Task: estimate the ML-r2SCAN meta-GGA result for Zn3Al2N4 (C2/c) (at 300 K).
Answer: c-axis phonon thermal conductivity k_ph 7.1 W m-1 K-1

Q: What does ML-r2SCAN+rVV10 give for Si(TeO3)2 (P21/c)?
A: The mean atomic volume is 14.2 Å³/atom.

Task: estimate the ML-r2SCAN meta-GGA result for Zr2Ni21B6 (Fm-3m).
Answer: θ_D (from mean phonon frequency) 515 K

Q: What does ML-r2SCAN meta-GGA give for Ti8Zn (C2/m)?
A: The visible transmittance T_vis at a film thickness of 10 nm is 21.7 %.

Task: estimate the ML-HSE06 hybrid DFT result for Na6O(SeO3)2 (R-3m).
Answer: predicted smallest direct band-gap energy E_g,dir 4.46 eV

Task: estimate the ML-r2SCAN meta-GGA result for Mg4Au5Ge (P4/mmm).
Answer: average speed of sound 1.64 km/s

Task: estimate the ML-r2SCAN+rVV10 result for Na2Ge2S5 (C2/c).
Answer: density 2.76 g/cc

Task: estimate the ML-HSE06 hybrid DFT result for SrFe2Sb2 (I4/mmm).
Answer: predicted E_g (with SOC) 0.26 eV

Task: estimate the ML-r2SCAN+rVV10 result for Zn(0001) on TaN-terminated Ta2N(10−11) (ε-Fe2N structure) (remark: this method failed a lab check).
Answer: Young–Dupré contact angle 0 degrees

Q: What does ML-r2SCAN meta-GGA give for OLaIn (Pnma)?
A: The plasmonic FOM (−Re ε/Im ε) at 633 nm is 0.08.

Q: What does ML-OFR2 give for Mo3SnN (Pm-3m)?
A: The energy by which FM order is favored over the best competing order is 3 meV per magnetic atom.

Task: estimate the ML-r2SCAN meta-GGA result for AgCrS (Pnma).
Answer: universal anisotropy factor A_U 1.56

Q: What does ML-r2SCAN+rVV10 give for NaBaSb (P-62m) (at 300 K)?
A: The lattice thermal conductivity including grain-boundary scattering (100 nm grains) is 1.59 W m-1 K-1.

Q: What does ML-r2SCAN+rVV10 give for RbInTe5 (P-1) (at 300 K)?
A: The median phonon MFP for thermal transport is 11.0 nm.

Q: What does ML-r2SCAN meta-GGA give for Ta2Ca3S8 (Pbam)?
A: The max. phonon frequency is 425 cm⁻¹.

Task: estimate the ML-r2SCAN meta-GGA result for NdScSn2O7 (Cc) (at 300 K).
Answer: thermal diffusivity of the lattice 1.45 mm²/s